ML estimates for known or invented materials.

formula; symmetry; functional; result
(0 1 0) SrAcFeTiO6 surface; P21/m, no. 11; ML-r²SCAN; surface energy 1.2 J/m²
K2Tc3S6; C2/c, no. 15; ML-r²SCAN; electron effective mass m* 3 mₑ